Surrogate-model predictions

hexagonal TaSi2(0001)/cubic InP(110) interface | ML-estimated r²SCAN+rVV10 (remark: this method failed a lab check: work of separation) | ideal work of separation 1.66 J/m2
rhombohedral AlF3(01-12)/cubic antiperovskite Ca3PN(110) interface | ML-estimated r²SCAN+rVV10 | ideal work of separation 0.66 J/m2
tetragonal TiH2(101)/hexagonal YCuO2(11-20) interface | ML-estimated r²SCAN+rVV10 (remark: this method failed a lab check: work of separation) | ideal work of separation 1.26 J/m2
cubic TaC(100)/pyrochlore Bi2Ir2O7(100) interface | ML-estimated r²SCAN+rVV10 | ideal work of separation 2.11 J/m2
monoclinic HfZrO4(102) [ferroelectric hafnia (210)]/rhombohedral BaTiF6(01-12) interface | ML-estimated r²SCAN+rVV10 | ideal work of separation 0.88 J/m2
cubic ThN(100)/rhombohedral Al2O3(11-23) interface | ML-estimated r²SCAN+rVV10 (remark: this method failed a lab check: work of separation) | ideal work of separation 2.33 J/m2
tetragonal Hf2Si(101)/orthorhombic Ru5Si3(010) interface | ML-estimated r²SCAN+rVV10 | ideal work of separation 4.48 J/m2
tetragonal NbAs(001)/tetragonal Zr3GeO8(101) interface | ML-estimated r²SCAN+rVV10 (remark: this method failed a lab check: work of separation) | ideal work of separation 2.26 J/m2